Surrogate-model predictions

When the Si-on-B substitution and Se substituting for N on neighbouring sites in bulk hexagonal BN is calculated with surrogate HSE06, the complex binding energy for total charge +2 is -1.42 eV.
We ran surrogate HSE06 on the nearest-neighbour pair of K at a site normally held by Hf and Ta on the Hf sublattice in ferroelectric orthorhombic HfO2 and found that its Fermi-level-dependent binding energy at the conduction band's bottom is -1.42 eV.
When the nearest-neighbour configuration of a single Te atom replacing C and substitutional Sn on the Si site in 4H-SiC (P63mc) is calculated with surrogate HSE06, the binding energy (positive if they attract) (Sn_Si(0) + Te_C(0) → Sn_Si–Te_C(0)) is -0.12 eV.
When a complex of Te on the Si site and a Cr interstitial in diamond cubic Si (Fd-3m) is calculated with estimated HSE06, the binding energy at E_F = the conduction band's bottom is 0.75 eV.
When C on Si's site next to interstitial Ni in SiGe, ordered as zinc blende (the real alloy is random) is calculated with ML-HSE06, the binding energy (positive if they attract) (C_Si(0) + Ni_i(+1) → C_Si–Ni_i(+1)) is 0.14 eV.
When a Mg vacancy next to a V_Mg vacancy in rock-salt MgO is calculated with surrogate HSE06, the complex binding energy with E_F at mid-gap is -1.57 eV.
When the first-neighbour pair formed by La at a site normally held by W and an extra N atom between lattice sites in 2H-WSe2 is calculated with ML-predicted HSE06, the energy gain upon La_W(-1) + N_i(+1) → La_W–N_i(0) is 1.32 eV.
We ran ML-predicted HSE06 on a phosphorus atom occupying a zirconium site next to a zirconium atom occupying an oxygen site in monoclinic ZrO2 (P21/c) and found that its fixed-charge binding energy for P_Zr(-1) + Zr_O(-2) → P_Zr–Zr_O(-3) is 3.66 eV.
We ran ML-HSE06 on the 1NN complex of the C_Al substitutional defect with W substituting for Al in θ-Al2O3 (C2/m) and found that its binding energy (positive if they attract) (between neutral defects) is 1.58 eV.
When a germanium atom occupying a gallium site paired with yttrium substituting for gallium in alpha-GaN is calculated with ML-estimated HSE06, the binding energy (positive if they attract) (Fermi level at mid-gap) is 0.06 eV.
When one P atom in place of a host Al atom and the Li-on-Al substitution on neighbouring sites in 2H-AlN is calculated with ML-estimated HSE06, the binding energy (positive if they attract) (Li_Al(0) + P_Al(+2) → Li_Al–P_Al(+2)) is 0.68 eV.
When a single Al atom replacing Ga directly beside Si substituting for O in beta-Ga2O3 (C2/m) is calculated with ML-HSE06, the binding energy (positive if they attract) (Al_Ga(0) + Si_O(0) → Al_Ga–Si_O(0)) is -0.24 eV.
We ran surrogate HSE06 on Be on Hf's site next to Sc on Zr's site in HfZrO4 (Pc) (an ordered alloy) and found that its binding energy of the -3 complex is -0.16 eV.
We ran ML-HSE06 on substitutional Ga on the Ge site paired with Ba substituting for Ge at nearest-neighbour distance in germanium and found that its binding energy of the 0 complex is 0.89 eV.
When As on In's site next to Y on In's site in zinc-blende InP (F-43m) is calculated with ML-estimated HSE06, the binding energy (positive if they attract) (Fermi level at the conduction band's bottom) is 0.22 eV.
We ran ML-predicted HSE06 on the first-neighbour pair formed by Mg at a site normally held by Mo and a vacancy left by a missing Mo atom in bulk 2H-MoS2 and found that its charge-neutral pair binding energy is 2.06 eV.
When the Li interstitial paired with one Fe atom in an interstitial position at nearest-neighbour distance in β-Si3N4 (P63/m) is calculated with ML-predicted HSE06, the energy lowering upon pairing, Fe_i(+2) + Li_i(+1) → Fe_i–Li_i(+3) is -1.05 eV.
We ran estimated HSE06 on Si on Sn's site next to interstitial Fe in rutile SnO2 and found that its binding energy (positive if they attract) (between neutral defects) is 0.55 eV.